Estimates for ideal, clean interfaces

LaGa₂ (101̄2) covered by Pt (111) by ML-estimated r2SCAN+rVV10 → work of separation per unit area 3.6 J/m²
Ta₂Ni (110) covered by ScSi (111) by ML-estimated r2SCAN+rVV10 → work of separation per unit area 3.8 J/m²
As₂Te₃ (001) covered by TiAl (001) by ML-estimated r2SCAN+rVV10 (remark: this method failed a lab check: work of separation) → work of separation per unit area 3.5 J/m²
Cu (001)/O-terminated PtCoO₂ (0001) interface by ML-estimated r2SCAN+rVV10 (remark: this method has passed no lab check, and failed one on pairs that react) → interface separation energy 3.4 J/m²